* Y3Mo on amorphous HfO2: ML-DFT-r2SCAN (remark: a learned potential made the glass; this method failed a lab check) effective workfunction Φ<sub>eff</sub> 3.3 eV
* a-ZrO<sub>2</sub> with a CaPb overlayer: ML-DFT-r2SCAN (remark: a learned potential made the glass; this method failed a lab check) effective workfunction Φ<sub>eff</sub> 3.5 eV
* crystalline MoSrN2 on amorphous SiO2: ML-DFT-r2SCAN (remark: a learned potential made the glass; this method failed a lab check) effective workfunction Φ<sub>eff</sub> 3.1 eV
* a-HfSiO<sub>4</sub> with an IrNi overlayer: ML-DFT-r2SCAN (remark: a learned potential made the glass; this method failed a lab check) effective workfunction Φ<sub>eff</sub> 4.8 eV